{"compound": "ZrSeSn", "space_group": "F-43m, cubic", "method": "ML-r2SCAN", "average sound velocity [km s⁻¹]": 2.30}
{"compound": "Na2PtF6", "space_group": "P321", "method": "ML-r2SCAN", "average sound velocity [km s⁻¹]": 1.71}